Machine-learning estimates for known or invented materials

Compound, Functional, Remark, Valence band offset of the film with respect to the substrate [eV]
ZnSb (100) [Pbca]/CdP2 (100) [Pna21] heterojunction, ML-r²SCAN+rVV10 with HSE06 band edges, -, 0.76
P4/nmm PrOBr(001) on I-42d CuInSe2(110), ML-r²SCAN+rVV10 with HSE06 band edges, 4f levels left out, -2.31
F-43m GaP(110) on F-43m InAs(111)A, ML-r²SCAN+rVV10 with HSE06 band edges, -, -0.51
P-3m1 MgI2(0001) on F-43m TmNiSb(110), ML-r²SCAN+rVV10 with HSE06 band edges, 4f levels left out, -3.54
AlGaAs2 (112) [P-4m2] [zincblende (110)]/CaSnO3 (10-14) [R-3] heterojunction, ML-r²SCAN+rVV10 with HSE06 band edges, -, 3.35
Pnma PbCl2(001) on I41/a SrWO4(112), ML-r²SCAN+rVV10 with HSE06 band edges, -, 0.91
CaO (100) [Fm-3m]/BP (111)B [F-43m] heterojunction, ML-r²SCAN+rVV10 with HSE06 band edges, -, -3.11
SnS (100) [Pnma]/GaSe (0001) [P63/mmc] heterojunction, ML-r²SCAN+rVV10 with HSE06 band edges, -, 0.78